# Output of a DFT surrogate for known or invented materials (not simulated directly)

Calculations on a-(SrO)0.522(TiO2)0.391(B2O3)0.087 with ML-r2SCAN+rVV10 (remark: a learned potential made the glass) yield a gravimetric density of 3.98 g/cc.

With ML-r2SCAN+rVV10, we obtain for a-Ge7Te78Se15 (at.%) (remark: a learned potential made the glass) a gravimetric density of 5.46 g/cc.

With ML-r2SCAN+rVV10, we obtain for amorphous Sc44Ta39Pb17 oxide (remark: a learned potential made the glass) a gravimetric density of 6.70 g/cc.

Calculations on a-(Ta2O5)0.258(TiO2)0.365(GeO2)0.264(SiO2)0.113 with ML-r2SCAN+rVV10 (remark: a learned potential made the glass) yield a gravimetric density of 5.42 g/cc.

With ML-r2SCAN+rVV10, we obtain for a-(In2O3)0.712(Sc2O3)0.09(GeO2)0.144(ZnO)0.054 (remark: a learned potential made the glass) a gravimetric density of 6.42 g/cc.

With ML-r2SCAN+rVV10, we obtain for a-Ga14As50Se36 (at.%) (remark: a learned potential made the glass) a gravimetric density of 4.69 g/cc.

Calculations on Mn60Ta24Si16 amorphous alloy (at.%) with ML-r2SCAN meta-GGA (remark: a learned potential made the glass) yield a gravimetric density of 9.32 g/cc.

With ML-r2SCAN+rVV10, we obtain for a-Mg0.56Ba0.2Si0.17La0.07O0.706N0.332 (remark: a learned potential made the glass) a gravimetric density of 4.05 g/cc.